Machine-learning estimates for possibly hypothetical materials:

Formula, Space group, Functional, B/G ratio
WAlSb, Cmcm, ML-r2SCAN, 1.54
LaY9In2, P4/mmm, ML-r2SCAN, 1.60
Y2Zr3V3P2O25, C2/m, ML-r2SCAN+U, 2.21
RhScS3, Pnma, ML-r2SCAN, 2.13
Ta2Cr2C3, R-3m, ML-r2SCAN, 1.65
V6MnN, Pm-3, ML-r2SCAN, 1.69
Zn(IO3)2 (zinc iodate), P21, ML-r2SCAN, 1.72
Y2Mg4Sc3Ru, Pnma, ML-r2SCAN, 2.08
FCu2Ga2, C2/m, ML-r2SCAN, 2.65
Al5VCrSiB2, Pmmm, ML-r2SCAN, 1.216
CaPt2GaAl, I-4m2, ML-r2SCAN, 4.01
Zr6AgSn2, I41md, ML-r2SCAN, 2.65
Al4Au4Bi, P4/mmm, ML-r2SCAN, 4.55
Rh6BiSn, P4/mmm, ML-r2SCAN, 2.44
La3Pt2B2N3, I4/mmm, ML-r2SCAN, 2.14
Ca15Lu8Mg12Pd20, P-421m, ML-r2SCAN, 2.50
Mg2SmBaAs4, P2/m, ML-r2SCAN+rVV10, 1.78
Sr2Ti6O13, C2/m, ML-r2SCAN+U, 2.15
CsEuF3, Pm-3m, ML-r2SCAN, 2.15
Sc3O4Cl, Cmcm, ML-r2SCAN, 2.85
YBiCS, R3m, ML-r2SCAN, 2.16
Ba2Au6SnW, R-3m, ML-r2SCAN, 3.73
HfAs2Se8, P-4n2, ML-r2SCAN+rVV10, 2.33
Sc4Zr3O12 (scandium zirconate), P-1, ML-r2SCAN, 2.30